About these data: all values are estimated by a machine-learned model of the named method and are neither calculated nor measured. Some random noise has been added.

Modelling the Pd(001)/baddeleyite-type ZrO2(-111) interface after the addition of 5.6 atoms/nm² of H (remark: not checked against measurements) with ML-predicted r2SCAN, one finds that the work of separation (relaxed, with the impurity staying on whichever surface gives the lower energy) is about 0.6 J/m2.
Entry for the Cu(111)/rock salt-type TiN(001) junction incorporating an amount of Cl equivalent to 0.23 ML (remark: this method has passed no lab check, and failed one on pairs that react): ML-predicted r2SCAN+rVV10 relaxed film-substrate work of separation = about 0.7 J/m².
For a film of Rh(001) on Ga2O3(11-20) (corundum structure) with 14.3 atoms/nm² of C at the interface (remark: not checked against measurements), the relaxed film-substrate work of separation at the ML-predicted r2SCAN level of theory is 0.53 J/m2.
For the work of separation (relaxed, with the impurity staying on whichever surface gives the lower energy) for a layer of Au(111) on a substrate of SrO(001) (rock salt structure) with 7.6 atoms/nm² of Cr sandwiched between them (remark: this method failed a lab check: a work of adhesion's change between two substrates), the ML-predicted r2SCAN+rVV10 value is 1.50 J/m2.
If ML-predicted r2SCAN+rVV10 is used for the Ir(111)/ZrO2(101) (tetragonal zirconia structure) interface after the addition of O at an areal density of 4.4 nm^-2 (remark: this method failed a lab check: a work of adhesion's change between two substrates), the resulting relaxed work of adhesion is 1.13 J/m2.
Density functional theory with ML-predicted r2SCAN+rVV10 puts the relaxed work of separation (cost per unit area of detaching the film, with the impurity on the more favourable face) for NiAl(110)/WSi-ended W5Si3(110) (W5Si3 structure) with Cr at an areal density of 9.0 nm^-2 between film and substrate (remark: this method has passed no lab check, and failed one on pairs that react) at 3.4 J/m2.
For the relaxed adhesion energy (work per area to split the interface, minimized over which surface keeps the impurity) for the interface between Cu(111) and MoO2(010) (tugarinovite structure) containing an amount of Si equivalent to 2/3 ML (remark: this method has passed no lab check, and failed one on pairs that react), the ML-predicted r2SCAN+rVV10 value is 1.5 J/m².
For In(101)/Ti-ended Ti5Si3(0001) (Mn5Si3 structure) with N at a dose of 9.8e14 cm^-2 between film and substrate (remark: not checked against measurements), the relaxed separation energy per unit area expected from ML-predicted r2SCAN is 0.9 J/m2.
We consider the Y(0001)-on-anti-CdI2-type Ta2C(01-11) interface carrying Zr at a coverage of 0.83 ML (remark: this method has passed no lab check, and failed one on pairs that react), for which the ML-predicted r2SCAN+rVV10 relaxed work of adhesion is about 2.47 J/m2.
System: the interface between Ni(001) and delafossite-type PtCoO2(01-12) containing S at 13.8 atoms per nm² (remark: this method has passed no lab check, and failed one on pairs that react); functional: ML-predicted r2SCAN+rVV10; interfacial work of separation (both surfaces relaxed, impurity retained by the one that binds it more strongly): about 0.99 J/m2.
